Source of all values: a machine-learned model estimating the named method's output, not calculations or measurements. Some random noise has been added.

Estimated complex binding energy (neutral defects, positive = bound) for As on Ge's site next to Ta on Ge's site in diamond-cubic Ge (Fd-3m) (surrogate HSE06): 0.7 eV.
Turning to the gold (001)/iridium monosilicide (011) boundary decorated with 1.4e15 atoms/cm² of F (remark: not checked against measurements), the surrogate r²SCAN relaxed separation work (lower of the values for leaving the impurity on the film or on the substrate) amounts to about 0.15 J/m^2.
The interfacial segregation energy (energy at the preferred interface site, taking the semiconductor interior as zero) that surrogate r²SCAN assigns to S substituting for Si where lanthanum monoselenide meets silicon (111) (remark: an idealized interface) is -2.8 eV.
With the surrogate r²SCAN functional, the segregation energy (minimum dopant energy over interface sites minus its energy within the semiconductor) for a substitutional Se atom at the Al₂Si₂O₇/germanium (001) interface (remark: an idealized interface; a learned potential made the glass) works out to about -3.32 eV.
If you need the binding energy (neutral defects, > 0 is attractive) for a substitutional Ca impurity at the Ge site paired with a substitutional Sr impurity at the Ge site in α-quartz germanium(IV) oxide (P3$_{1}$21), surrogate HSE06 gives 1.9 eV.
In the case of the S–Mg complex (S_Si–Mg_Si) in Si, the binding energy of the complex for neutral pair from neutral constituents (positive if bound) from surrogate HSE06 is 3.1 eV.
For the segregation energy (dopant energy at the best interface site minus that inside the semiconductor) for In on the Si sublattice at the interface between hafnium titanate and silicon (001) (remark: an idealized interface; a learned potential made the glass), the surrogate r²SCAN value is 0.10 eV.
In the surrogate r²SCAN description of N substituting for Si where ZrMo₂ meets silicon (110) (remark: an idealized interface), the interfacial dopant segregation energy is about -3.12 eV.
